Formula & Functional & Remark & W_sep [J/m2] \\
\hline
film of tetragonal NbAs(101) on orthorhombic AuSn4(010) & ML-r2SCAN+rVV10 & this method failed a lab check & 1.73 \\
film of cubic PtSn2(110) on SiO2(001) (P4_12_12), fit 4 & ML-r2SCAN+rVV10 & this method failed a lab check & 1.32 \\
film of tetragonal Ba2SnO4(001) on rhombohedral Ba2PCl(10-14) & ML-r2SCAN+rVV10 & this method failed a lab check & 0.68 \\
film of hexagonal InGaO3(0001) on antifluorite Na2O(111) & ML-r2SCAN+rVV10 & this method failed a lab check & 0.59 \\
film of cubic AlAs(110) on hexagonal Ta2AlC(0001) & ML-r2SCAN+rVV10 & this method failed a lab check & 2.97 \\
film of rhombohedral LiPb(11-20) on orthorhombic AlGaN2(100) [wurtzite (11-20)], fit 3 & ML-r2SCAN+rVV10 & this method failed a lab check & 1.31 \\
R-3c InBO3(10-14) on Fm-3m Pt(111), fit 2 & ML-r2SCAN+rVV10 & this method failed a lab check & 1.36 \\
film of SiO2(100) (I-42d) on A15 Nb3Au(100) & ML-r2SCAN+rVV10 & this method failed a lab check & 3.03 \\
film of orthorhombic WP2(021) on tetragonal Si3Ge(112) [diamond structure (110)] & ML-r2SCAN+rVV10 & this method failed a lab check & 1.95 \\
film of monoclinic Ag2SiS3(001) on cubic RuAl(110), fit 3 & ML-r2SCAN+rVV10 & this method failed a lab check & 1.67 \\
film of tetragonal Ta2B(101) on monoclinic Ta2Te3(20-1), fit 2 & ML-r2SCAN+rVV10 & this method failed a lab check & 1.60 \\
film of orthorhombic NbB(111) on hexagonal TiB2(10-11), fit 2 & ML-r2SCAN+rVV10 & this method failed a lab check & 4.61 \\